Wherever a method is named below, the value is a machine-learned estimate of what it would give, not a calculation or measurement. Some random noise has been added.

The table lists the surrogate HSE06 pair binding strength (energy by which the neutral pair lies below its separate neutral constituents) for the nearest-neighbour configuration of a substitutional P atom and an interstitial vanadium atom in silicon as 0.45 eV.
Estimated defect-pair binding energy for the nearest-neighbour pair of one Bi atom in place of a host O atom and substitutional Fe on the Sc site in bixbyite Sc2O3 (remark: all defects neutral) (surrogate HSE06): about 2.7 eV.
For a system consisting of an interface between VGe2 and Si(111) containing Zn at an interstitial site (remark: an idealized interface), the surrogate r2SCAN minimum segregation energy (interface minus semiconductor interior, at the most favourable site) is -2.5 eV.
If surrogate HSE06 is used for one Co atom in an interstitial position in the first coordination shell of a single Ta interstitial in SiGe (F-43m), the resulting pairing energy (isolated neutral defects minus neutral pair, positive if bound) is about 1.1 eV.
Turning to an interstitial vanadium atom at the buried interface of Ta5B6 (relaxed from COD 1511648)-covered Si(110) (remark: an idealized interface), the surrogate r2SCAN energy of segregation (dopant at the optimal interface site minus dopant in the semiconductor) amounts to -1.9 eV.
Estimated minimum segregation energy (interface minus semiconductor interior, at the most favourable site) for P on a host lattice site sitting between the YIn3 (relaxed from COD 1539399) film and the Si(110) surface (remark: an idealized interface) (surrogate r2SCAN): -0.9 eV.
In the surrogate HSE06 description of the 1NN complex of one Li atom adsorbed on the sheet with a single W atom replacing Mo in monolayer MoS2, the neutral-pair binding energy is 1.8 eV.
